These calculated values have been blurred a little, so none is exact.

Within approximate r2SCAN+rVV10, the work of interfacial separation for the cubic GaP (100)/SiO$_{2}$ (001) (I$\bar{4}$2d) interface comes to about 1.3 J/m2.
The value we adopt for the approximate r2SCAN+rVV10 work of interfacial separation of the tetragonal BaWO$_{4}$ (001)/cubic SiGe (110) interface is about 0.17 J/m2.
Next is the cubic SrN$_{2}$O$_{6}$ (111)/cubic HfO$_{2}$ (111) interface, where approximate r2SCAN+rVV10 puts the work of interfacial separation at 0.43 J/m2.
The approximate r2SCAN+rVV10 number for the work of interfacial separation of I4/m Nb4N5(100) on P63/mmc Tc(10-10) is 3.65 J/m2.
In the case of Fm-3m LiBr(100) on Pnma GeS(001), the work of interfacial separation from approximate r2SCAN+rVV10 is 0.1 J/m2.
Approximate r2SCAN+rVV10 puts the work of interfacial separation for the cubic Ag (111)/tetragonal Ca$_{2}$ZnN$_{2}$ (001) interface (remark: this method failed a lab check: work of separation) at about 0.53 J/m2.
Approximate r2SCAN+rVV10 predicts the work of interfacial separation for the tetragonal CuAl$_{2}$ (101)/orthorhombic SrTa$_{2}$O$_{6}$ (101) interface (remark: this method failed a lab check: work of separation) to be 0.85 J/m2.
The approximate r2SCAN+rVV10 functional places the work of separation (WoS) for the interface between Pd (111) and Si-terminated La$_{2}$SiO$_{5}$ (010) (remark: this method failed a lab check: a work of adhesion's change between two substrates) at about 1.02 J/m2.
Approximate r2SCAN+rVV10 puts the work of interfacial separation for the cubic ScPt$_{3}$ (100)/cubic SrMg (100) interface at 3.8 J/m2.
